| Crystal | Symmetry | Theory | Remark | Result |
|---|---|---|---|---|
| ZnNi4Ir2Pt | No. 12 | ML-r²SCAN | - | transverse elastic wave velocity vt 2.60 km s⁻¹ |
| FrAu | No. 63 | ML-r²SCAN | - | reflectance at a wavelength of 550 nm 28.9 % |
| BaCd2LaTe4 | No. 10 | ML-r2SCAN+rVV10 | - | ε2 at 1 eV excluding the intraband (Drude) term 1.39 |
| amorphous Ge37Zn35Nb28 oxide | - | ML-r2SCAN+rVV10 | a learned potential made the glass | avg. bond length 1.906 Å |
| Hf3Ru2Sc | No. 123 | ML-r²SCAN | - | transverse elastic wave velocity vt 2.59 km s⁻¹ |
| Mg(0001) on SrMoO4(001) (scheelite structure) | - | ML-r2SCAN+rVV10 | - | interlayer distance at the interface 1.71 Å |
| Al6Nb2O7 | P4332 | ML-r²SCAN | - | crystal density 4.26 g/cm3 |
| GeF4 | C2/c | ML-r²SCAN | - | average phonon frequency 328 cm^-1 |
| Bi2BeHfO6 | R3 | ML-r2SCAN shifted to the HSE06 gap | - | reciprocal dispersive power 22.7 |
| Au6VZn5 | No. 71 | ML-r²SCAN | - | visible light transmittance of a 10 nm film 18.9 % |
| NbGe | Cmcm | ML-r²SCAN | - | width of the hyperbolic frequency range 0.000 eV |
| Tm(NO2)(NO3)4 | No. 14 | ML-r2SCAN + spin-orbit coupling | 4f levels left out | r2SCAN gap with SOC 3.66 eV |
| Li8Zr2TiAg4S12 | No. 62 | ML-r²SCAN | - | CB1–CB2 separation 0.00 eV |
| Zr4PtGa | No. 124 | ML-r²SCAN | - | fraction of incident sunlight absorbed by an opaque specimen 38.8 % |
| Sb20H11ClN2O2 | No. 2 | ML-r2SCAN + spin-orbit coupling | - | conduction-band spin-splitting coefficient α 0.0000 eV Å |
| Al5Ru6Cu | Immm | ML-r²SCAN | - | unscreened Drude plasma energy 5.36 eV |